Surrogate-model predictions for known or invented materials (not calculations):

According to ML-HSE, C15H18O3Cr (P21) has a predicted band gap of 4.24 eV.

According to ML-r2SCAN+rVV10, K3Zn4PuF12 (Im-3m) has a predicted band gap of 0.52 eV.

According to ML-r²SCAN, the (110) surface of AgGeF3 (Cmc21) has an ionization energy of 6.47 eV.

At the ML-r²SCAN level, LaAg3B (Pm-3m) shows a mean linear thermal expansion at 300 K of 14.5 ppm/K.